Estimates for ideal, clean interfaces

NiAs(10-10)/ScNiSb(110) junction | ML-predicted r2SCAN+rVV10 (remark: this method failed a lab check: work of separation) | work of separation 1.93 J/m²
WTe2(001)/Cu3Sn(100) junction | ML-predicted r2SCAN+rVV10 | work of separation 0.57 J/m²
ZnSb2O6(100)/BaCl2(100) junction | ML-predicted r2SCAN+rVV10 | work of separation 0.82 J/m²
Nb2AlC(10-10)/HoRh(110) junction | ML-predicted r2SCAN+rVV10 | work of separation 2.54 J/m²
LaGa2(10-11)/Ti2AlC(0001) junction | ML-predicted r2SCAN+rVV10 | work of separation 2.96 J/m²
P3121 IrGe4(0001) on 6H SiC(0001)A | ML-predicted r2SCAN+rVV10 (remark: this method failed a lab check: work of separation) | work of separation 4.32 J/m²
I4/mcm Nb5Si3(110) on Fm-3m MnS(100) | ML-predicted r2SCAN+rVV10 (remark: this method failed a lab check: work of separation) | work of separation 2.1 J/m²
WSi2(110)/FeGa3(111) junction | ML-predicted r2SCAN+rVV10 (remark: this method failed a lab check: work of separation) | work of separation 2.63 J/m²
I4/mmm Sr3Ti2O7(001) on Pm-3m TlCl(100) | ML-predicted r2SCAN+rVV10 | work of separation 0.36 J/m²
P6/mmm LaGa2(0001) on C2/c SrAl4O7(110) | ML-predicted r2SCAN+rVV10 (remark: this method failed a lab check: work of separation) | work of separation 1.86 J/m²
Os(10-11)/HoTe(100) junction | ML-predicted r2SCAN+rVV10 | work of separation 2.7 J/m²
P42/mnm IrO2(110) on C2/c LaNbO4(110) | ML-predicted r2SCAN+rVV10 (remark: this method failed a lab check: work of separation) | work of separation 1.53 J/m²
Fm-3m Pt(111) on P63/mmc TaS2(0001) | ML-predicted r2SCAN+rVV10 | work of separation 1.55 J/m²
Pmmn Cu3Ge(100) on P63/mmc LiNbO2(0001) | ML-predicted r2SCAN+rVV10 (remark: this method failed a lab check: work of separation) | work of separation 0.96 J/m²
Ti8C5(0001)/LaRh2(111) junction | ML-predicted r2SCAN+rVV10 | work of separation 3.19 J/m²
AuSn4(001)/TaS2(0001) junction | ML-predicted r2SCAN+rVV10 | work of separation 0.86 J/m²
ZrTe(10-11)/PdSi(101) junction | ML-predicted r2SCAN+rVV10 | work of separation 2.3 J/m²
Ta(100)/Ti5Se4(100) junction | ML-predicted r2SCAN+rVV10 | work of separation 2.34 J/m²
Ta(110)/CsICl2(10-11) junction | ML-predicted r2SCAN+rVV10 (remark: this method failed a lab check: work of separation) | work of separation 2.32 J/m²
HfW2(100)/SrPd2(110) junction | ML-predicted r2SCAN+rVV10 | work of separation 3.64 J/m²
R3m GeTe(11-20) on I-42m Cu2CdGeTe4(110) | ML-predicted r2SCAN+rVV10 | work of separation 0.67 J/m²
InP(110)/InGaP2(100) [zincblende (110)] junction | ML-predicted r2SCAN+rVV10 | work of separation 1.85 J/m²
Ca2ZnN2(001)/Sr2SnS4(100) junction | ML-predicted r2SCAN+rVV10 | work of separation 0.65 J/m²
tetragonal MoO2(001)/trigonal GeO2(10-11) junction | ML-predicted r2SCAN+rVV10 (remark: this method failed a lab check: work of separation) | work of separation 2.29 J/m²
P63/mmc Be(0001) on I4/mmm In(101) | ML-predicted r2SCAN+rVV10 | work of separation 1.38 J/m²
LuS(100)/Nb5N6(10-10) junction | ML-predicted r2SCAN+rVV10 | work of separation 3.48 J/m²
MgAl2O4(100)/Cs2O(10-14) junction | ML-predicted r2SCAN+rVV10 | work of separation 1.26 J/m²
hexagonal La(0001)/In2Si2O7(110) junction | ML-predicted r2SCAN+rVV10 (remark: this method failed a lab check: work of separation) | work of separation 2.83 J/m²
Ta3Al2C(100)/RuIn3(001) junction | ML-predicted r2SCAN+rVV10 (remark: this method failed a lab check: work of separation) | work of separation 3.21 J/m²
Hf2Si(101)/Ni(100) junction | ML-predicted r2SCAN+rVV10 | work of separation 4.28 J/m²
In(101)/BeAl2O4(100) (olivine structure) | ML-predicted r2SCAN+rVV10 (remark: this method failed a lab check: a work of adhesion's change between two substrates) | work of separation 1.12 J/m²
BiF3(101)/SrBr2(110) junction | ML-predicted r2SCAN+rVV10 | work of separation 0.64 J/m²